Rough figures, taken from calculations and perturbed at random

compound & symmetry & system & functional & remark & result \\
\hline
rutile GeO2 & - & nearest-neighbour configuration of F on the O sublattice and one H atom in an interstitial position & approximate HSE06 & - & binding energy of the pair in charge state +2 -0.08 eV \\
monoclinic HfO2 & - & nearest-neighbour pair of In substituting for Hf and substitutional Lu on the Hf site & approximate HSE06 & - & binding energy (positive if they attract) (In_Hf(-1) + Lu_Hf(-1) → In_Hf–Lu_Hf(-2)) -0.05 eV \\
m-ZrO2 & - & Ge_Zr-Mg_Zr complex & approximate HSE06 & - & transition level above valence band (-2/-4) 4.07 eV \\
sapphire (Al2O3) & - & Zn substituting for Al next to a missing O atom & approximate HSE06 & - & +1/0 level, VBM-referenced 4.26 eV \\
CdTe & F-43m & mobile interstitial B [+3], zinc-blende & approximate r2SCAN & - & rate-limiting migration barrier (in all three dimensions) 0.93 eV \\
Ga2O3 & - & Al substituting Ga and migrating via a Ga vacancy carrying total charge -3, β-phase & approximate HSE06 & r2SCAN's barrier changed by -0.31 eV from the smaller supercell to the larger, so it may not be converged in the cell's size & migration barrier (along [0 1 0]) 1.93 eV \\
tetragonal SrTiO3 & - & La_Sr-Sc_Ti pair & approximate HSE06 & sensitive to the host's soft mode; the perfect host can distort, which the reference lacks & neutral-state association energy 2.76 eV \\
sinoite (Si2N2O) & - & 1NN complex of the H_i defect with a vacancy left by a missing N atom & approximate HSE06 & v_N–H_i can rearrange into a lower defect; v_N can rearrange into a lower defect & energy released by the reaction v_N(+1) + H_i(+1) → v_N–H_i(+2) -0.13 eV \\
rutile TiO2 & - & Ga interstitial carrying total charge +3 & approximate r2SCAN & - & migration barrier (along [0 0 1]) 0.02 eV \\
HfZrO4 & Pc & Ag migration by the interstitial mechanism, ordered ferroelectric, charge +1 & approximate r2SCAN & - & migration energy (along [1 0 0]) 1.18 eV \\
beta-Si3N4 & - & nearest-neighbor pair of a vacancy on the N site and C replacing a Si atom & approximate HSE06 & C_Si–v_N(-3) can rearrange into a lower defect; C_Si–v_N can rearrange into a lower defect & -2/-3 thermodynamic level (from VBM) 5.14 eV \\
fluorite CaF2 & - & complex of a vacant F site and H at an interstitial site at nearest-neighbour separation & approximate HSE06 & - & binding energy (Fermi level at mid-gap) -0.11 eV \\
romarchite (SnO) & - & single Ga atom replacing Sn with one Na atom in place of a host Sn atom as its nearest neighbour & approximate HSE06 & - & association energy for Ga_Sn(+1) + Na_Sn(-1) → Ga_Sn–Na_Sn(0) 0.53 eV \\
4H-SiC & - & S on C's site next to Sc on Si's site & approximate HSE06 & - & Fermi-level-dependent binding energy at the conduction band's bottom 0.61 eV \\
MoS2 & P63/mmc & interstitially diffusing W, q = 0, bulk 2H, unpaired electrons: 2 & approximate r2SCAN & r2SCAN's barrier changed by +0.12 eV from the smaller supercell to the larger, so it may not be converged in the cell's size; In r2SCAN a form with the displaced host atom further from the guest, or the host further rearranged, lies up to 0.1 eV below the lowest compact form & rate-limiting migration barrier (within the (0 0 1) plane) 0.94 eV \\
Si-I & - & nearest-neighbour configuration of the Sb-on-Si substitution and S substituting for Si & approximate HSE06 & - & binding energy of the +1 complex 0.82 eV \\
A-La2O3 & - & nearest-neighbour configuration of one H atom in an interstitial position and Zr on the La sublattice & approximate HSE06 & - & +2/0 thermodynamic level (from VBM) 3.5 eV \\